Machine-learning estimates, not calculations

* alpha-Al2O3 (R-3c), complex of F at an O site and a Li atom occupying an Al site: surrogate HSE06 binding energy (attraction positive) for F_O(+1) + Li_Al(0) → F_O–Li_Al(+1) 0.86 eV